Predictions of a model fitted to DFT for materials that may not exist (not calculations).

We ran ML-DFT-r2SCAN on SrTbZn2 (R3m, #160) and found that its interband ε2 (1.25 eV) is 23.